# Surrogate-model predictions

[ML-DD-RSH-CAM] BaTa2W2O12 [P3m1], O vacancy (remark: further charges may be stable): trap level E_t − E_v (+1/0) = 5.18 eV
[ML-r2SCAN with HSE06 band edges] BaSr4Au2O8 [I4/mmm], substitutional F impurity at the O site (remark: further charges may be stable): trap level E_t − E_v (+1/0) = 1.71 eV
[ML-r2SCAN+rVV10 with HSE06 band edges] Cu2MgGeTe4 [I-42m], substitutional P impurity at the Ge site (remark: further charges may be stable): trap level E_t − E_v (+1/0) = 0.53 eV
[ML-HSE06] MgHg2S3 [Cc], interstitial S (remark: further charges may be stable): trap level E_t − E_v (+1/0) = 0.67 eV